Surrogate-model predictions

3C-carborundum, pair made of S at the C position and Se at the C position (S(C)–Se(C)) by surrogate HSE06 hybrid DFT → E_b for neutral defects (> 0 is attractive) -0.92 eV
zincite (zinc monoxide), pair made of Ge at the Zn position and a F interstitial defect (Ge(Zn)–F(i)) by ML-HSE06 hybrid DFT → E_b for neutral defects (> 0 is attractive) 2.82 eV
InGaZnO4 [P2/m], Sc on In's site next to Y on Ga's site, an ordered alloy by ML-predicted HSE06 hybrid DFT (remark: shallow levels aren't counted) → charge-state transition level (+/0) under the CBM 2.83 eV
wurtzite aluminium nitride [No. 186], Ti(i) diffusion, neutral by ML-HSE06 hybrid DFT → migration barrier 2.1 eV
ZB gallium monoarsenide, pair made of a H interstitial defect and a Li interstitial defect (H(i)–Li(i)) by ML-estimated HSE06 hybrid DFT → E_b for Fermi level in the middle of the gap (> 0 is attractive) 0.34 eV
β-gallia [No. 12], pair made of Li at the Ga position and a Na interstitial defect (Li(Ga)–Na(i)) by ML-predicted HSE06 hybrid DFT → E_b for neutral defects (> 0 is attractive) 3.95 eV
monoclinic ZrO2 [P21/c], Te on O's site next to interstitial F by ML-HSE06 hybrid DFT (remark: shallow levels aren't counted) → charge-state transition level (5+/3+) referenced to the VBM 0.9 eV
monoclinic hafnium dioxide [No. 14], pair made of C at the O position and Re at the Hf position (C(O)–Re(Hf)) by ML-estimated HSE06 hybrid DFT → E_b for (C(O)–Re(Hf)) (q = +1) from C(O) (q = 0) + Re(Hf) (q = +1) (> 0 is attractive) 2.4 eV
HfSiO4 [I41/amd], Ti on Hf's site next to interstitial vanadium (V, which isn't a vacancy) by ML-estimated HSE06 hybrid DFT → E_b for (Ti(Hf)–vanadium(i)) (q = -3) from Ti(Hf) (q = -2) + vanadium(i) (q = -1) (> 0 is attractive) 0.32 eV
α-aluminium oxide [No. 167], pair made of Ga at the Al position and In at the Al position (Ga(Al)–In(Al)) by ML-predicted HSE06 hybrid DFT (remark: shallow levels aren't counted) → charge-state transition level (+/0) referenced to the VBM 0.25 eV
alpha-quartz SiO2 [P3221], Hf on Si's site next to interstitial N by surrogate HSE06 hybrid DFT (remark: shallow levels aren't counted) → charge-state transition level (0/-) referenced to the VBM 3.76 eV
rutile titanium(IV) oxide [No. 136], Pd(i) diffusion, neutral by ML-predicted r2SCAN meta-GGA → migration barrier 0.7 eV
CuAu-type In0.5Ga0.5As, pair made of Mg at the In position and an As vacancy (Mg(In)–V(As)), an ordered alloy by surrogate HSE06 hybrid DFT → E_b for Fermi level in the middle of the gap (> 0 is attractive) 0.52 eV
GeO2 [P42/mnm], Ca migration by the vacancy mechanism, rutile, on Ge's site, paired with a vacancy of Ge, charge -6 by ML-estimated r2SCAN meta-GGA → migration barrier 2.48 eV
diamond cubic elemental silicon [No. 227], pair made of substitutional In and a N interstitial defect (In(Si)–N(i)) by surrogate HSE06 hybrid DFT → E_b for (In(Si)–N(i)) (q = 0) from In(Si) (q = -1) + N(i) (q = +1) (> 0 is attractive) 1.09 eV
bulk 2H-molybdenum(IV) sulfide [No. 194], H(i) diffusion, +1 charge state by ML-predicted r2SCAN meta-GGA → migration barrier 0.55 eV
diamond-cubic germanium, pair made of substitutional S and a Li interstitial defect (S(Ge)–Li(i)) by ML-estimated HSE06 hybrid DFT → E_b for Fermi level at the conduction band minimum (> 0 is attractive) 0.65 eV
zinc blende gallium monophosphide [No. 216], pair made of a P vacancy and a C interstitial defect (V(P)–C(i)) by estimated HSE06 hybrid DFT → E_b for Fermi level at the conduction band minimum (> 0 is attractive) 1.3 eV
zinc-blende ZnSe [F-43m], Mg on Zn's site next to interstitial Co by ML-estimated HSE06 hybrid DFT (remark: shallow levels aren't counted) → charge-state transition level (2+/+) under the CBM 2.05 eV
fcc iridium [No. 225], V(Ir)-mediated W(Ir) diffusion by ML-estimated r2SCAN meta-GGA → migration barrier 2.56 eV
cubic yttrium(III) oxide [No. 206], pair made of Cd at the Y position and an O vacancy (Cd(Y)–V(O)) by surrogate HSE06 hybrid DFT → E_b for (Cd(Y)–V(O)) (q = 0) from Cd(Y) (q = -1) + V(O) (q = +1) (> 0 is attractive) 0.93 eV
cubic indium sesquioxide, pair made of Li at the In position and a C interstitial defect (Li(In)–C(i)) by estimated HSE06 hybrid DFT → E_b for (Li(In)–C(i)) (q = +2) from Li(In) (q = -2) + C(i) (q = +4) (> 0 is attractive) 5.18 eV
ordered Hf0.5Zr0.5O2 [No. 7], pair made of Ta at the Hf position and Ti at the Hf position (Ta(Hf)–Ti(Hf)), an ordered alloy by ML-HSE06 hybrid DFT → E_b for neutral defects (> 0 is attractive) 1.22 eV
fluorite-type calcium difluoride [No. 225], O(i) diffusion, +2 charge state by ML-estimated r2SCAN meta-GGA → migration barrier 0.99 eV